Machine-learned estimates follow: all values approximate what the named method would give, and none is a calculation or measurement. Some random noise has been added.

Turning to an interface holding phosphorus at a dose of 1.3e15 cm^-2 between Cu(001) and WC-terminated W₂C(110) (remark: this method has passed no lab check, and failed one on pairs that react), the ML-estimated r2SCAN+rVV10 work of separation amounts to about 2.13 J/m^2.
The ML-estimated HSE06 number for the pair binding energy for neutral defects (positive means attraction) of Li on Ge's site next to S on Ge's site in diamond-cubic Ge (Fd-3m) is 2.6 eV.
In the case of Li on Si's site next to interstitial Na in diamond cubic Si (Fd-3m), the E_bind (neutral defects, > 0 is attractive) from ML-estimated HSE06 is 2.21 eV.
System: one gold atom adsorbed on the sheet and an adsorbed molybdenum atom on neighbouring sites in single-layer WSe₂ (remark: all defects neutral); functional: ML-estimated HSE06; defect-pair binding energy: 2.6 eV.
Result for the dopant-decorated vacancy Si2V in diamond-cubic Ge (No. 227) with niobium at an interstitial site attached (remark: all defects neutral), ML-estimated HSE06 level, interstitial-to-cluster binding energy: 3.63 eV.
Here the binding energy (positive if they attract) (between neutral defects) for Ta_i-F_i in zircon-type ZrSiO4 is given by ML-estimated HSE06 as 5.5 eV.
Estimated pairing energy (isolated neutral defects minus neutral pair, positive if bound) for the nearest-neighbour pair of a vacant S site and nitrogen substituting for S in single-layer WS₂ (ML-estimated HSE06): about 1.07 eV.
The ML-estimated HSE06 Eb (energy cost of separating the pair) for neutral pair from neutral constituents for the Pd–W complex (Pd_i–W_Ga) in 3C-GaP is 1.0 eV.
Evaluating the binding energy Eb for neutral defects (> 0 is attractive) for the Zn-Hf pair (Zn(i)–Hf(i)) in zinc-blende SiGe (alloy with ordered site occupancy) with ML-estimated HSE06 gives about 0.9 eV.
Our ML-estimated HSE06 estimate of the pair binding energy (positive if bound) for neutral defects for the (Co_{Hf}–C_{i}) defect complex in m-HfO2 is 3.31 eV.
What does ML-estimated r2SCAN+rVV10 give for the relaxed adhesion energy (work per area to split the interface, minimized over which surface keeps the impurity) of the Pt(111)/β-gallia-type Ga₂O₃(100) junction incorporating nitrogen at 5.7 atoms per nm² (remark: this method failed a lab check: a work of adhesion's change between two substrates)? 0.35 J/m^2.
